Please note that all values here are machine-learned estimates of the indicated method's results, not actual calculations or measurements. Some random noise has been added.

We report the ML-estimated r2SCAN separation energy per unit area (after relaxation, impurity kept on the side that minimizes the energy) for CoSi(110) (FeSi structure) coated with Cu(001), with 3.7 O atoms per square nanometre at the boundary (remark: not checked against measurements) as 1.3 J/m2.
System: an overlayer of Ta(110) on Al2O3(100) (β-gallia structure) with 1/4 ML of Ti at the buried interface (remark: this method failed a lab check: a work of adhesion's change between two substrates); functional: ML-estimated r2SCAN+rVV10; relaxed separation work (lower of the values for leaving the impurity on the film or on the substrate): 0.9 J/m2.
For the defect in Ge made by adding a single N interstitial to a vacancy with three As on neighbouring lattice sites, the ML-estimated HSE06 attachment energy (one extra neutral interstitial joining a neutral cluster, positive if bound) is 1.6 eV.
With exchange and correlation described by ML-estimated r2SCAN, the segregation energy (dopant energy at the best interface site minus that inside the semiconductor) for an interface between Er5Si3 and Si(001) containing Mo at an interstitial site (remark: an idealized interface) is about -2.4 eV.
Using ML-estimated HSE06, we find that the neutral binding energy (referenced to the two isolated neutral defects, positive if pairing is favoured) for the Te-on-O substitution with the Al interstitial as its nearest neighbour in zircon, ZrSiO4 is about -0.3 eV.
Estimated binding energy (energy released when two neutral defects form a neutral pair) for the 1NN complex of Ru at a site normally held by Ga with Ca at a site normally held by In in InGaAs2 (ML-estimated HSE06): 0.63 eV.
Using ML-estimated HSE06, we find that the defect binding energy (pair and separate parts all uncharged, positive means bound) for a complex of the N interstitial and the Re-on-Ge substitution at nearest-neighbour separation in SiGe is 1.97 eV.
This section concerns the Ga4V complex in silicon with a single N interstitial attached, whose trapping energy (energy released when the neutral cluster binds one more neutral interstitial) in ML-estimated HSE06 is about 3.72 eV.
In ML-estimated r2SCAN, the interface segregation energy (referenced to the dopant inside the semiconductor, negative if the best interface site attracts it) associated with the Ni2Ge/Ge(110) interface with the Nb interstitial (remark: an idealized interface) is about -2.82 eV.
For a single H interstitial at the interface of Si(001) with an overlayer of Cu (remark: an idealized interface), the ML-estimated r2SCAN segregation energy (dopant energy at the best interface site minus that inside the semiconductor) is -0.6 eV.
For La(111) on Hf-ended orthorhombic perovskite-type SrHfO3(010) with 11.3 atoms of B per square nanometre trapped beneath the film (remark: not checked against measurements), the relaxed film-substrate work of separation expected from ML-estimated r2SCAN is about 0.7 J/m².
This section concerns the nearest-neighbour configuration of S at an interstitial site and substitutional La on the Si site in hafnon, HfSiO4, whose neutral-state binding energy in ML-estimated HSE06 is 2.26 eV.
The ML-estimated HSE06 data give the interstitial detachment energy (cost of moving the added interstitial far from the cluster, all species neutral) for a vacancy whose nearest neighbours include four Sn in silicon with the Sc interstitial attached as about 1.4 eV.
With the ML-estimated r2SCAN functional, the interface segregation energy (referenced to the dopant inside the semiconductor, negative if the best interface site attracts it) for the Nb_i defect at the interface of IrGe on Si(111) (remark: an idealized interface) works out to -2.9 eV.
With exchange and correlation described by ML-estimated HSE06, the defect-pair binding energy (all species neutral, positive for attraction) for a single P atom replacing N as a nearest neighbour of the Pd_Si substitutional defect in β-Si3N4 is 2.7 eV.
If you need the pair stabilization energy (energy saved by combining two neutral defects into a neutral complex) for Ag substituting for Zr paired with a single Hf interstitial at nearest-neighbour distance in ZrO2 (P21/c), ML-estimated HSE06 gives 8.2 eV.
Our ML-estimated r2SCAN estimate of the bulk-to-interface segregation energy for the Ni3Si/Ge(110) interface with the Ti interstitial (remark: an idealized interface) is about -2.6 eV.
In ML-estimated HSE06, the binding energy (cost of moving the two defects far apart, all species neutral) associated with Ga on the Ge sublattice paired with Ti at an interstitial site at nearest-neighbour distance in quartz-type GeO2 is 4.3 eV.
